{"formula": "amorphous titanium tantalum phosphorus oxide (Ti₀.₄₆Ta₀.₄₃P₀.₁₁O₂.₂₇)", "xc": "ML-r²SCAN with HSE06's shift", "remark": "a learned potential made the glass; this method failed a lab check", "predicted optical band gap (Tauc) [eV]": 4.27}
{"formula": "amorphous SiAlON (22.2 at.% Si, 18.2 at.% Al, 35.1 at.% O and 24.4 at.% N)", "xc": "ML-r²SCAN with HSE06's shift", "remark": "a learned potential made the glass; this method failed a lab check", "predicted optical band gap (Tauc) [eV]": 5.23}